Estimated by a model fitted to DFT

Compound & Case & Method & Binding energy of the complex (positive means attraction) for C_O•• + Va_Al′ → (C_O–Va_Al)• [eV] \\
\hline
θ-Al2O3 & C_O–Va_Al center & ML-estimated HSE06 & 6.39 \\